A fitted model's guesses (not calculations).

Sc14Ga2Te7Se17 (Immm) / ML-r2SCAN+rVV10 / K_0: 47.7 GPa
Sc3BSe6 (C2/c) / ML-r2SCAN+rVV10 / K_0: 53 GPa
BiK₂₁S₂₄Sb₇Se₇Si (Cmc2₁) / ML-GGA-PBEsol / K_0: 17.4 GPa
Al₂Cd₅Mg₃S₁₁ (P4̄m2) / ML-r2SCAN+rVV10 / K_0: 59 GPa
La4GeP2Se (P2/m) / ML-r2SCAN+rVV10 / K_0: 71 GPa
C₅H₅SbICl (P1̄) / ML-r2SCAN+rVV10 / K_0: 12.4 GPa
Ca₂Cu₉O₃₆Rh₄Ti₈ (Immm) / ML-r2SCAN meta-GGA / K_0: 223 GPa
Mg₃Sc₈Se₁₆Zn (P4₂) / ML-r2SCAN+rVV10 / K_0: 65 GPa